Output of a DFT surrogate for known or invented materials (not calculations)

crystal  space group  method  G [GPa]
Cu₂WTe₄  P4̄2m, no. 111  ML-r²SCAN+rVV10  15.9
RuCo₃Cu₂  P4/mmm, no. 123  ML-r²SCAN  83
LaCo2Al3  Cmcm  ML-r²SCAN  55
La8PdGe2  C2/m  ML-r²SCAN  15.4
Cu₂ScAlO₄  Cc, no. 9  ML-r²SCAN  54
CaPd2Pt3  P6/mmm  ML-r²SCAN  71
SrMg₆Al₂  R3̄m, no. 166  ML-r²SCAN  26.8
MnVSb₂O₈  Cmmm, no. 65  ML-r²SCAN  95